About these data: all values are estimated by a machine-learned model of the named method and are neither calculated nor measured. Some random noise has been added.

In this work, the segregation energy per atom (most stable interface position minus a position inside the semiconductor) for an interstitial H atom sitting between the TiIr (relaxed from COD 1523519) film and the Si(110) surface (remark: an idealized interface) at the estimated r2SCAN level is -1.05 eV.
The estimated HSE06 data give the complex binding energy (sum of the two neutral formation energies minus that of the neutral pair) for a complex of Cr on the Si sublattice and the S_i defect at nearest-neighbour separation in silicon as 1.5 eV.
Applied to a complex of Al substituting for Si and a single Zr atom replacing Si at nearest-neighbour separation in silicon, estimated HSE06 gives the defect binding energy (pair and separate parts all uncharged, positive means bound) as 0.5 eV.
Our estimated HSE06 estimate of the pair dissociation energy (energy needed to split the neutral pair into isolated neutral defects) for an interstitial Ta atom directly beside the Mn-on-Ge substitution in germanium is 2.8 eV.
Here the neutral complex binding energy for C on the O sublattice paired with an extra Co atom between lattice sites at nearest-neighbour distance in TiO2 (P42/mnm) is given by estimated HSE06 as about 2.7 eV.
Turning to the vanadium-on-Si substitution next to Fe at a site normally held by Ge in SiGe, ordered as zinc blende (the real alloy is random), the estimated HSE06 neutral-pair binding energy (positive when the pair is more stable than its separate neutral parts) amounts to about 2.6 eV.
When an overlayer of Cu(111) on Ti-ended Ti5Si3(10-11) (Mn5Si3 structure) with 8.2e14 F atoms per square centimetre at the buried interface (remark: this method has passed no lab check, and failed one on pairs that react) is treated with estimated r2SCAN+rVV10, the work of separation (relaxed separated slabs minus the joined interface, per unit area, with the impurity on its preferred side) is 1.00 J/m².
